Machine-learning estimates.

| formula | space group | functional | mean linear thermal expansion at 300 K by r2SCAN [10⁻⁶/K] |
|---|---|---|---|
| Au2SbSe | Cm | ML-r²SCAN, quasi-harmonic to first order | 12.4 |